- BaSbP (space group P21/m), (111) surface: ML-r2SCAN+rVV10 work function 3.36 eV
- intermetallic MgZrRh$_{2}$ (space group No. 194), (10$\bar{1}$0)-oriented surface: ML-r²SCAN work function 3.77 eV